# Machine-learning estimates for possibly hypothetical materials (not calculations)

compound & symmetry & system & functional & remark & result \\
\hline
Ru(10$\bar{1}$1)/1L-WSSe (S side down) contact & - & - & ML-r2SCAN+rVV10 & - & unrelaxed work of separation W$_{sep}$ 1.58 J m-2 \\
Be1 P1 Sb1 Si1 & Cc, monoclinic & Al$_{\mathrm{Be}}$, at the defect's most favorable μ limit & ML-r2SCAN+rVV10 with HSE06 band edges & further charges may be stable & formation energy for E$_F$ in the middle of the band gap 0.58 eV \\
Sr4Bi3F17 & P1 & (101) surface, from the bulk band edges & ML-r2SCAN & - & VBM depth below vacuum 7.52 eV \\
ordered AlSe$_{0.25}$Te$_{0.75}$ & P6$_3$/mmc, hexagonal & - & an ML model of an optimally tuned hybrid with spin-orbit coupling & - & predicted electronic band gap 1.69 eV \\
F3 K1 O1 Ti1 & Ama2, orthorhombic & - & ML-r2SCAN & - & total (electronic + ionic) dielectric constant 10.9 \\
Cs1 In2 K2 Rb3 & P3m1, trigonal & - & ML-r2SCAN+rVV10 & - & predicted electronic band gap 0.00 eV \\
Co4 Cr1 Ga1 Mn1 Sn1 & P4/mmm, tetragonal & (100)-oriented surface & ML-r2SCAN & - & E$_{surf}$ 1.94 J m-2 \\
Ba1 Cu2 Hg1 Se3 Te1 & Cm, monoclinic & (10$\bar{1}$)-oriented surface & ML-r2SCAN & - & E$_{surf}$ 0.29 J m-2 \\
cubic RuAl(100) on cubic Y$_2$O$_3$(110), coincidence cell 2 & - & - & ML-r2SCAN+rVV10 with HSE06 band edges & this method failed a lab check & φ$_{Bn}$ 2.11 eV \\
As3 Hg2 P2 Te5 Zn3 & P$\bar{6}$2m, hexagonal & - & ML-r2SCANh & - & total (electronic + ionic) dielectric constant 15.5 \\
Ga1 Li1 Mo3 O8 & P6$_3$mc, hexagonal & (10$\bar{1}$1)-oriented surface & ML-r2SCAN+U & - & VBM depth below vacuum 5.13 eV \\
Al3Sc(111) on Hf-ended SrHfO3(010) (orthorhombic perovskite structure) & - & - & ML-r2SCAN+rVV10 & this method failed a lab check & work of interfacial separation per unit area 1.25 J m-2 \\
Sn$_{0.79}$Mg$_{0.21}$O$_{1.79}$ glass & - & - & ML-r2SCAN & a learned potential made the glass & static dielectric constant 14.0 \\
NiAl(110)/1L-GaSe contact & - & - & ML-r2SCAN+rVV10 & - & unrelaxed work of separation W$_{sep}$ 0.32 J m-2 \\
Be1 Mg15 O16 & P4/mmm, tetragonal & neutral v$_{\mathrm{Be}}$, in the beryllium-rich limit & ML-r2SCAN & - & energy of formation 7.56 eV \\
cubic ScAl$_3$(110) on top of rhombohedral MgCN$_2$(01$\bar{1}$2) & - & - & ML-r2SCAN+rVV10 & this method failed a lab check & interface separation energy 0.73 J m-2 \\
Li1 Pa1 Te4 Tl2 & P2/m, monoclinic & - & ML-r2SCAN+rVV10 & - & rigidity modulus 15.5 GPa \\
Ag4 Li1 S10 Tl5 & I$\bar{4}$, tetragonal & (102)-oriented surface & ML-r2SCAN+rVV10 & - & E$_{surf}$ 0.48 J m-2 \\
NiTa in contact with HfO$_2$, with 4.5 O/nm² at the interface & - & - & ML-r2SCAN & a learned potential made the glass & unrelaxed work of separation 3.34 J m-2 \\
Cs5 Hg2 K4 P5 Sb4 & Fdd2, orthorhombic & Mg$_{\mathrm{K}}$ & ML-HSE06 & further charges may be stable & ε(+1/0) − E$_v$ 1.20 eV \\
BaAu6Al & R-3m & (0001) surface & ML-r2SCAN & - & vacuum work function 2.80 eV \\
Hf3Te4S2 & C2/m & - & ML-r2SCAN+rVV10 & - & predicted electronic band gap 0.00 eV \\
Pt(100)/1L-Bi$_2$Te$_3$ contact & - & - & ML-r2SCAN+rVV10 & - & unrelaxed work of separation W$_{sep}$ 2.55 J m-2 \\
C2/m Ni3Sn4(001) on P-1 HfZrO4(101) [baddeleyite (-101)] & - & - & ML-r2SCAN+rVV10 with HSE06 band edges & this method failed a lab check & φ$_{Bn}$ 1.64 eV \\